Estimates for ideal, clean interfaces

According to ML-predicted r2SCAN+rVV10, the Hf₂Ge(211)/nickel germanide (101) interface has a work of separation of 3.51 J/m².

At the ML-predicted r2SCAN+rVV10 level, the nickel germanide (011)/barium ditelluride (112) interface (remark: this method failed a lab check: work of separation) shows a work of separation of 0.98 J/m².

At the ML-predicted r2SCAN+rVV10 level, the Ta₃Al₂C(100)/rubidium chloride (100) interface (remark: this method failed a lab check: work of separation) shows a work of separation of 0.57 J/m².

At the ML-predicted r2SCAN+rVV10 level, P63/mmc Zn(0001) on Fd-3m MgCu2(110) shows a work of separation of 2.39 J/m².

At the ML-predicted r2SCAN+rVV10 level, the scandium monotelluride (101̄0)/PtTe(0001) interface shows a work of separation of 0.34 J/m².

At the ML-predicted r2SCAN+rVV10 level, the germanium monosulfide (100)/tin disulfide (0001) interface shows a work of separation of 0.35 J/m².

At the ML-predicted r2SCAN+rVV10 level, the titanium nitride (100)/sodium telluride (110) interface (remark: this method failed a lab check: work of separation) shows a work of separation of 0.43 J/m².

At the ML-predicted r2SCAN+rVV10 level, the silica(001) [I4̄2d]/SrNiF₆(101̄0) interface shows a work of separation of 1.55 J/m².

According to ML-predicted r2SCAN+rVV10, the Nb₃Se₄(101̄0)/Co₂FeAl(110) interface has a work of separation of 1.93 J/m².

According to ML-predicted r2SCAN+rVV10, RuAl(110) on Ga2O3(0001) (corundum structure) (remark: this method failed a lab check: a work of adhesion's change between two substrates) has a work of separation of 1.57 J/m².

At the ML-predicted r2SCAN+rVV10 level, the tantalum hemicarbide (101̄0)/Cu₂CdSiTe₄(001) interface (remark: this method failed a lab check: work of separation) shows a work of separation of 2.86 J/m².

According to ML-predicted r2SCAN+rVV10, the titanium(101̄1)/sodium magnesium fluoride (001) interface (remark: this method failed a lab check: work of separation) has a work of separation of 1.14 J/m².

According to ML-predicted r2SCAN+rVV10, the tantalum nitride (112̄0) [P6̄2m]/bismuth(011̄2) interface has a work of separation of 0.68 J/m².

According to ML-predicted r2SCAN+rVV10, the Nb₃S₄(112̄0)/silicon ditelluride (0001) interface has a work of separation of 0.57 J/m².

At the ML-predicted r2SCAN+rVV10 level, the lanthanum bismuthide (100)/titanium disilicide (111) [Fddd] interface shows a work of separation of 1.31 J/m².

According to ML-predicted r2SCAN+rVV10, the palladium ditelluride (0001)/niobium arsenide (001) interface has a work of separation of 2.73 J/m².